Machine-learning estimates, not calculations

| formula | theory | remark | W_sep [J m-2] |
|---|---|---|---|
| DyH2(111)/WSe2(0001) junction | ML-estimated r2SCAN+rVV10 | this method failed a lab check: work of separation | 0.63 |
| Im-3m Mo(100) on I41/amd ThCl4(001) | ML-estimated r2SCAN+rVV10 | this method failed a lab check: work of separation | 1.04 |
| β-W(100)/ScSi(010) junction | ML-estimated r2SCAN+rVV10 | - | 3.37 |
| Fm-3m PtIn2(111) on P-421m BaTe3(101) | ML-estimated r2SCAN+rVV10 | this method failed a lab check: work of separation | 0.96 |
| AlB2(0001)/CaWO4(001) junction | ML-estimated r2SCAN+rVV10 | this method failed a lab check: work of separation | 0.99 |
| Ti3AlC2(0001)/RbHoSe2(0001) junction | ML-estimated r2SCAN+rVV10 | this method failed a lab check: work of separation | 0.34 |
| I4/mcm Mo5Si3(110) on C2/m MgV2O6(001) | ML-estimated r2SCAN+rVV10 | this method failed a lab check: work of separation | 1.79 |
| MgGeP2(001)/YN(100) junction | ML-estimated r2SCAN+rVV10 | - | 1.44 |